# Machine-learning estimates for known or invented materials

At the ML-DFT (r2SCAN) level, a dilute Co solute in Zr (space group P63/mmc) shows an impurity solution energy relative to its pure element of 1.00 eV.
At the ML-DFT (r2SCAN) level, a dilute Al dopant in cubic Ta (tantalum metal) (space group Im-3m, cubic) shows an impurity solution energy relative to its pure element of -0.41 eV.
According to ML-DFT (r2SCAN), a dilute Ca solute in Mo (space group Im-3m) has an impurity solution energy relative to its pure element of 2.86 eV.
At the ML-DFT (r2SCAN) level, a dilute Ni dopant in face-centered cubic rhodium metal shows an impurity solution energy relative to its pure element of 0.16 eV.
According to ML-DFT (r2SCAN), a dilute Si solute in Tl (space group I4/mmm) has an impurity solution energy relative to its pure element of 1.44 eV.
According to ML-DFT (r2SCAN), a dilute Al dopant in cubic Cr (chromium metal) (space group Pm-3n, cubic) has an impurity solution energy relative to its pure element of -0.10 eV.
At the ML-DFT (r2SCAN) level, a dilute Zn dopant in fcc elemental silver shows an impurity solution energy relative to its pure element of -0.06 eV.
At the ML-DFT (r2SCAN) level, a dilute Y dopant in cubic Ir (iridium) (space group Fm-3m, cubic) shows an impurity solution energy relative to its pure element of -0.72 eV.